Formula & Method & Remark & Unrelaxed work of separation [J/m²] \\
\hline
SiO$_2$ with an AlBa metal gate & ML-r2SCAN & a learned potential made the glass & 2.11 \\